ML-r²SCAN with HSE06's shift gives a-InLaOx (In:La = 64:36) (remark: a learned potential made the glass; this method failed a lab check) a predicted optical gap E_opt from Tauc extrapolation of 2.95 eV.

ML-r2SCAN predicts that RuCr3O6 [R-3c] has a predicted Eg of 0.50 eV.

ML-r²SCAN with HSE06 band edges predicts that Co on Nb's site in YNbO4 [C2/c] (in the growth that favours it most) (remark: further charges may be stable) has a midgap formation energy of 0.65 eV.

ML-G0W0 with spin-orbit coupling predicts that SnIn2CdN4 [I-42m] has a predicted Eg of 0.49 eV.

ML-r²SCAN+rVV10 gives amorphous Ge36Sb15Se49 (remark: a learned potential made the glass) a modulus of elasticity in tension of 27.2 GPa.

ML-r²SCAN+rVV10 predicts that amorphous Al87Zn13 oxide (remark: a learned potential made the glass) has a modulus of elasticity in tension of 150 GPa.

ML-r2SCAN gives HfPd/ZrO2 (remark: a learned potential made the glass; this method failed a lab check) an effective work function of 3.75 eV.

ML-r²SCAN+rVV10 gives the MoC(10−10) (tungsten carbide type)–Rh(001) interface (remark: this method failed a lab check) a separation work of 5.49 J m⁻².